Within ML-r²SCAN, Hf3MgAs2P2 in #156 is found to have a Drude plasma frequency of 3.05 eV.
Within ML-r2SCAN+rVV10, Si5Sb2Te2S12 in P-42m (at 300 K) is found to have a monoisotopic lattice thermal conductivity of 1.18 W/m-K.
Zn3SnF8 in Cm was studied in ML-r²SCAN, where its hole effective mass mh* equals 3.17 m_e.
ordered Al0.125In0.75Ga0.125Sb0.5P0.5 in #92 was studied in ML-HSE06, on the structure from r2SCAN+rVV10, where its high-frequency dielectric constant (HSE06) equals 11.4.
Within ML-r2SCAN+rVV10 with HSE06 band edges, cubic SrCl2(110) on top of cubic PbSe(100) is found to have a VBO (SrCl2 − PbSe) of -3.23 eV.
Within ML-r²SCAN, SrZn in #221 is found to have an average linear thermal expansion coefficient at 300 K of 22.0 ppm/°C.
the Zn0.25Cd0.75Se/Hg0.1875Mg0.8125Se heterojunction on a (001) InP substrate was studied in ML-HSE06+SOC (remark: this method failed a lab check), where its VBO (Zn0.25Cd0.75Se − Hg0.1875Mg0.8125Se) equals 0.46 eV.
Hf2WAl in #123 was studied in ML-r²SCAN, where its bulk modulus B0 equals 147 GPa.
S vacancy in La3CuS5 in P63cm was studied in ML-DD-RSH-CAM (remark: further charges may be stable), where its transition level ε(1+/0) measured from the VBM equals 2.25 eV.
ScSbS2O6F2 in Cc was studied in ML-r2SCAN+rVV10, where its CBM effective mass equals 3.1 m_e.
The (201) facet of Ti4TaC4 in #12 was studied in ML-r²SCAN, where its E_vac − EF equals 3.64 eV.
orthorhombic Sb2Se3(100) on top of orthorhombic Ge2ON2(110) was studied in ML-r2SCAN+rVV10 with HSE06 band edges, where its VBO (Sb2Se3 − Ge2ON2) equals 1.67 eV.